Surrogate-model predictions

At the ML-HSE06 hybrid DFT level, the P_O–Si_Hf complex in ferroelectric orthorhombic HfO₂ shows an association energy (neutral pair from neutral constituents, > 0 is attractive) of 1.75 eV.